ML estimates for real and hypothetical materials (not simulated directly):

body-centered tetragonal In(101)/orthorhombic FeP₂(010)
functional: ML-r²SCAN+rVV10
remark: this method failed a lab check
interface separation energy: 1.36 J m-2

P21/c XeF4(10-2) on Fm-3m CsF(100)
functional: ML-r²SCAN+rVV10
remark: this method failed a lab check
interface separation energy: 0.13 J m-2

I41/amd YVO4(100) on Cmcm ScGe(001)
functional: ML-r²SCAN+rVV10
remark: this method failed a lab check
interface separation energy: 1.33 J m-2

trigonal Nd₂O₂S(0001)/L12 VIr₃(100), lattice match 4
functional: ML-r²SCAN+rVV10
remark: this method failed a lab check
interface separation energy: 2.43 J m-2

I-42d AgAlSe2(101) on P-4m2 Ga2AsP(100) [zincblende (110)]
functional: ML-r²SCAN+rVV10
remark: this method failed a lab check
interface separation energy: 0.71 J m-2

cubic GaAs(110)/vacancy-ordered double perovskite Cs₂ZrCl₆(110)
functional: ML-r²SCAN+rVV10
remark: this method failed a lab check
interface separation energy: 0.21 J m-2

cubic Laves phase YNi₂(100)/monoclinic ZrTe₃(001), lattice match 2
functional: ML-r²SCAN+rVV10
remark: this method failed a lab check
interface separation energy: 2.10 J m-2

monoclinic Y₂Si₂O₇(110)/cubic MgS(100), lattice match 2
functional: ML-r²SCAN+rVV10
remark: this method failed a lab check
interface separation energy: 0.81 J m-2

hexagonal WS₂(0001)/cubic Si(110)
functional: ML-r²SCAN+rVV10
remark: this method failed a lab check
interface separation energy: 0.29 J m-2

tetragonal YSi₂(103)/orthorhombic Y₃GaO₆(110)
functional: ML-r²SCAN+rVV10
remark: this method failed a lab check
interface separation energy: 1.11 J m-2

rhombohedral MoS₂(0001)/monoclinic Cu₂SiSe₃(010)
functional: ML-r²SCAN+rVV10
remark: this method failed a lab check
interface separation energy: 0.23 J m-2

Pnma NiSi(111) on Fm-3m Cs2PbCl6(100)
functional: ML-r²SCAN+rVV10
remark: this method failed a lab check
interface separation energy: 0.58 J m-2

α2-Ti₃Al(0001)/tetragonal Sr₂ZnN₂(001)
functional: ML-r²SCAN+rVV10
remark: this method failed a lab check
interface separation energy: 2.01 J m-2

orthorhombic W₂C(111)/hexagonal BaAg₅(112̄1)
functional: ML-r²SCAN+rVV10
remark: this method failed a lab check
interface separation energy: 2.66 J m-2

Pm-3m SrTiO3(110) on I-42d CuInSe2(103)
functional: ML-r²SCAN+rVV10
remark: this method failed a lab check
interface separation energy: 0.92 J m-2

Pm-3n V3Si(100) on P4/mbm V3B2(100)
functional: ML-r²SCAN+rVV10
remark: this method failed a lab check
interface separation energy: 5.93 J m-2